{"formula": "ordered SnSe₀.₂₅S₀.₇₅", "sg": "Pmn2₁, no. 31", "xc": "ML-r2SCAN+rVV10", "CBM effective mass [m0]": 0.3}
{"formula": "amorphous Si82Ti14Al4 oxide", "xc": "an ML model of a learned potential", "mass density ρ_m [g cm⁻³]": 2.3}
{"formula": "AlGaAs (Al fraction 0.375)/GaPSb (Sb fraction 0.1875) heterojunction (substrate: GaAs(001))", "xc": "ML-HSE06+SOC", "remark": "this method failed a lab check", "electron barrier from Al₀.₃₇₅Ga₀.₆₂₅As into GaP₀.₈₁₂₅Sb₀.₁₈₇₅ [eV]": -0.1}
{"formula": "Au₅Mo₄Tc", "sg": "P4/mmm, no. 123", "xc": "ML-DFT (r2SCAN)", "K_0 [GPa]": 202}